These calculated values have been blurred a little, so none is exact

Calculations on a complex of the S_Ge substitutional defect and the O interstitial at nearest-neighbour separation in germanium with approximate HSE06 yield a ε(+2/+1) referenced to the valence band edge of 0.32 eV.

Calculations on a V_O vacancy beside zirconium in place of one gallium atom in β-Ga2O3 with approximate HSE06 (remark: at or just beyond a band edge in HSE06) yield a 0/-1 level relative to the VBM of 4.61 eV.

With approximate HSE06, we obtain for the Mg_Ti substitutional defect as a nearest neighbour of the O vacancy in rutile (TiO2) (remark: sensitive to the host's soft mode) a transition level above valence band (0/-1) of 3.08 eV.

Calculations on a complex of carbon replacing a nitrogen atom and a V_Ga vacancy in wurtzite GaN with approximate HSE06 (remark: C_N–v_Ga(+2) can rearrange into a lower defect; C_N–v_Ga(0) can rearrange into a lower defect; C_N–v_Ga can rearrange into a lower defect) yield a +2/0 charge-state transition energy above the VBM of 1.67 eV.